Calculated results with some random noise added

C migration by the interstitial mechanism in ZnTe in F-43m (zinc-blende, charge -2) was studied in approximate HSE06, where its energy barrier for three-dimensional migration equals 0.5 eV.

Within approximate r²SCAN, W migration by the interstitial mechanism in GaAs in F-43m (zinc-blende, charge 0) (remark: At the highest saddle the closed shell isn't the lowest electronic state; If the spin changes on the way, to 2 unpaired electrons, the barrier in r2SCAN in the smaller cell could be as low as 1.54 eV) is found to have an energy barrier for three-dimensional migration of 1.98 eV.

Within approximate HSE06, Au_i migration in monoclinic gallium oxide in C2/m (β-phase, +1 charge state) is found to have a [0 1 0] migration barrier of 0.89 eV.

Ni_i migration in rhombohedral lithium tantalate in R3c (rhombohedral, neutral) was studied in approximate r²SCAN, where its migration energy for two-dimensional diffusion in the (0 0 1) plane equals 0.77 eV.